Properties predicted by machine learning for possibly hypothetical materials

orthorhombic AlVTe3 (Cmc21), antisite tellurium on the aluminum sublattice (Te(Al)) / ML-r²SCAN+rVV10 with HSE06 band edges (remark: further charges may be stable) / acceptor ionization energy (0/-) 0.66 eV
Cs3Be2PaO6 (P-3m1) / ML-r²SCAN / E_form -2.68 eV per atom